README: all listed values are machine-learned estimates of what the stated method would give and should not be cited as calculations or measurements. Some random noise has been added.

This section concerns substitutional In on the Ge site adjacent to the Cu interstitial in quartz-type GeO2, whose pair binding energy (neutral charge states, negative if unbound) in estimated HSE06 is 5.0 eV.
The entry for substitutional Bi on the Ge site at the interface that Ge(001) forms with LaZn5 (remark: an idealized interface) records the estimated r2SCAN dopant segregation energy (positive if the dopant prefers the semiconductor interior to every interface site) as -1.56 eV.
The estimated r2SCAN prediction for the best-site segregation energy (interface minus semiconductor interior) of interstitial Mo placed at the Cr-on-Ge(111) interface (remark: an idealized interface) is -2.29 eV.
For a system consisting of P occupying one Si site at the interface between Gd3Si5 and Si(110) (remark: an idealized interface), the estimated r2SCAN interfacial segregation energy (energy at the preferred interface site, taking the semiconductor interior as zero) is -1.3 eV.
Our estimated r2SCAN estimate of the interface segregation energy (referenced to the dopant inside the semiconductor, negative if the best interface site attracts it) for the Lu (hcp)/Si(001) heterointerface hosting the Te_Si substitutional defect (remark: an idealized interface) is about -2.9 eV.
The estimated r2SCAN prediction for the best-site segregation energy of an interface between WGe2 and Si(110) containing N at a site normally held by Si (remark: an idealized interface) is -1.65 eV.
Estimated HSE06 puts the defect binding energy (pair and separate parts all uncharged, positive means bound) for the nearest-neighbour configuration of the Fe-on-Ce substitution and one F atom in an interstitial position in fluorite CeO2 at 0.7 eV.
We consider a vacancy left by a missing O atom directly beside the O interstitial in monoclinic HfO2 (remark: all defects neutral), for which the estimated HSE06 pairwise binding energy is 7.86 eV.
The estimated r2SCAN functional places the dopant segregation energy (best interface site relative to the semiconductor interior, negative if the interface is preferred) for B occupying one Si site at the CaSi/SiGe(001) interface (remark: an idealized interface) at about -0.47 eV.
